{"compound": "HfOs/BAs(110) interface", "method": "ML-r2SCAN with HSE06 band edges", "remark": "this method failed a lab check", "Φ_Bp [eV]": 0.35}
{"compound": "SnP3 on F-terminated diamond(111)", "method": "ML-r2SCAN with HSE06 band edges", "remark": "this method failed a lab check", "Φ_Bp [eV]": 4.47}
{"compound": "YIn3/InGaP2(001) interface", "method": "ML-r2SCAN with HSE06 band edges", "remark": "this method failed a lab check", "Φ_Bp [eV]": 1.21}
{"compound": "RhGa on CdS(10-10)", "method": "ML-r2SCAN with HSE06 band edges", "remark": "this method failed a lab check", "Φ_Bp [eV]": 1.83}
{"compound": "Au5Sn/ZnO(10-10) interface", "method": "ML-r2SCAN with HSE06 band edges", "remark": "this method failed a lab check", "Φ_Bp [eV]": 2.46}
{"compound": "LaZn4 on In2AsP(001)", "method": "ML-r2SCAN with HSE06 band edges", "remark": "this method failed a lab check", "Φ_Bp [eV]": 1.02}
{"compound": "CoSi2/ZnO(0001) interface", "method": "ML-r2SCAN with HSE06 band edges", "remark": "this method failed a lab check", "Φ_Bp [eV]": 3.10}
{"compound": "Ti3AlC2/c-BN(001) interface", "method": "ML-r2SCAN with HSE06 band edges", "remark": "this method failed a lab check", "Φ_Bp [eV]": 2.96}
{"compound": "GdB6/Cd2SeTe(001) interface", "method": "ML-r2SCAN with HSE06 band edges", "remark": "this method failed a lab check; 4f levels left out", "Φ_Bp [eV]": 1.23}
{"compound": "Cr3Si/GaN(0001) interface", "method": "ML-r2SCAN with HSE06 band edges", "remark": "this method failed a lab check", "Φ_Bp [eV]": 2.48}
{"compound": "AuIn2/β-Ga2O3(100) interface", "method": "ML-r2SCAN with HSE06 band edges", "remark": "this method failed a lab check", "Φ_Bp [eV]": 3.74}
{"compound": "TiRh3/4H-SiC(0001) interface", "method": "ML-r2SCAN with HSE06 band edges", "remark": "this method failed a lab check", "Φ_Bp [eV]": 1.54}
{"compound": "TaPt3/Ge(001) interface", "method": "ML-r2SCAN with HSE06 band edges", "remark": "this method failed a lab check", "Φ_Bp [eV]": 0.02}
{"compound": "Fe2CuGe2/AlAs(110) interface", "method": "ML-r2SCAN with HSE06 band edges", "remark": "this method failed a lab check", "Φ_Bp [eV]": 1.18}
{"compound": "LaPd3/GaP(110) interface", "method": "ML-r2SCAN with HSE06 band edges", "remark": "this method failed a lab check", "Φ_Bp [eV]": 0.91}
{"compound": "La2Ni3/Si(001) interface, with segregated Ge", "method": "ML-r2SCAN with HSE06 band edges", "remark": "this method failed a lab check", "Φ_Bp [eV]": 0.83}
{"compound": "Pd2Ge/3C-SiC(001) interface", "method": "ML-r2SCAN with HSE06 band edges", "remark": "this method failed a lab check", "Φ_Bp [eV]": 1.53}
{"compound": "Ru2P/InAs(001) interface", "method": "ML-r2SCAN with HSE06 band edges", "remark": "this method failed a lab check", "Φ_Bp [eV]": 0.58}
{"compound": "FeB4 on AlP(110)", "method": "ML-r2SCAN with HSE06 band edges", "remark": "this method failed a lab check", "Φ_Bp [eV]": 1.71}
{"compound": "Yb3Ge5/In2AsP(110) interface", "method": "ML-r2SCAN with HSE06 band edges", "remark": "this method failed a lab check", "Φ_Bp [eV]": 0.93}
{"compound": "ZrTe3/4H-SiC(0001) interface", "method": "ML-r2SCAN with HSE06 band edges", "remark": "this method failed a lab check", "Φ_Bp [eV]": 2.34}
{"compound": "V2AlC/O-terminated diamond(111) interface", "method": "ML-r2SCAN with HSE06 band edges", "remark": "this method failed a lab check", "Φ_Bp [eV]": 1.97}
{"compound": "CaSi2/AlGaAs2(001) interface", "method": "ML-r2SCAN with HSE06 band edges", "remark": "this method failed a lab check", "Φ_Bp [eV]": 1.07}
{"compound": "AuCu3 on 6H-SiC(000-1)", "method": "ML-r2SCAN with HSE06 band edges", "remark": "this method failed a lab check", "Φ_Bp [eV]": 1.70}
{"compound": "TiB/α-Ga2O3(0001) interface", "method": "ML-r2SCAN with HSE06 band edges", "remark": "this method failed a lab check", "Φ_Bp [eV]": 4.73}
{"compound": "Er5Si3/Si(001) interface, with segregated Sb", "method": "ML-r2SCAN with HSE06 band edges", "remark": "this method failed a lab check; 4f levels left out", "Φ_Bp [eV]": 0.90}
{"compound": "Ni2Si on AlGaN2(0001)", "method": "ML-r2SCAN with HSE06 band edges", "remark": "this method failed a lab check", "Φ_Bp [eV]": 2.28}
{"compound": "NiSi2/β-Ga2O3(-201) interface", "method": "ML-r2SCAN with HSE06 band edges", "remark": "this method failed a lab check", "Φ_Bp [eV]": 4.33}
{"compound": "HfB2/AlGaN2(0001) interface", "method": "ML-r2SCAN with HSE06 band edges", "remark": "this method failed a lab check", "Φ_Bp [eV]": 2.12}
{"compound": "NbIr on ZnO(0001)", "method": "ML-r2SCAN with HSE06 band edges", "remark": "this method failed a lab check", "Φ_Bp [eV]": 3.10}
{"compound": "V2B3/diamond(001) interface", "method": "ML-r2SCAN with HSE06 band edges", "remark": "this method failed a lab check", "Φ_Bp [eV]": 1.05}
{"compound": "Hf3Si2 on 4H-SiC(000-1)", "method": "ML-r2SCAN with HSE06 band edges", "remark": "this method failed a lab check", "Φ_Bp [eV]": 1.94}